Estimates, from a fitted model

Columns: ML-estimated Debye θ [K]; ML-estimated highest optical mode frequency [cm⁻¹]
Sc4InSe2 = 290 290
Yb2Zr2O7 = 510 750
Cr2.4Au2.6 [I4/m] = 260 190
DyHSe = 330 840
CeAl2Ge2 = 290 340
RbLiZnSe2 = 240 370
CrSCl [Pmmn] = 290 390
ZrVSe = 380 290